Estimates, from a fitted model

For each compound: ML-estimated lattice thermal conductivity [W m⁻¹ K⁻¹]; ML-estimated bulk modulus [gigapascals]; ML-estimated total thermal conductivity [W/(m K)]; ML-estimated formation enthalpy [eV atom⁻¹]; ML-estimated Vickers hardness [GPa]
Cl₄Tl₂Zn 0.463, 17, 0.53, -1.23, 0.54
Ba₂Sb₂Sr 1.08, 27, 1.4, -1.17, 1.59
P-3m1 Te2Ir0.88Pt0.12 6.1, 67, 9, -0.30, 1.93
cubic AlAs₂Te (Im3̄) 5.2, 49, 4.4, -0.39, 3.10
ErHNi 7.9, 100, 25, -0.54, 4.89
Al₂Ca₅P₆ 2.53, 61, 2.4, -1.19, 4.78
Sb6OsRu 2.58, 100, 2.7, -0.19, 4.54
Bi₆NiPt 0.88, 58, 7.5, -0.11, 1.91
GeSbTe₃ 0.75, 35, 0.69, -0.13, 1.11
Rh3C 5.7, 270, 22, -0.01, 5.7
Te₀.₅₈Sb₂Ge₀.₄₂Ru 1.90, 90, 2.4, -0.27, 4.63
CeSb₃Ta 2.21, 80, 4.1, -0.70, 3.39
Pt₀.₉₈Rh₀.₀₂As₂ 18.0, 210, 14, -0.61, 10.8
Bi₂GaNa₃ 0.73, 25, 1.0, -0.39, 1.33
Rb3I8Cl2 0.327, 9, 0.39, -0.96, 0.406
La₀.₈₁₈₈Pr₀.₀₇₁₂Fe₄Sb₁₂.₀₂ 1.41, 90, 1.8, -0.22, 4.57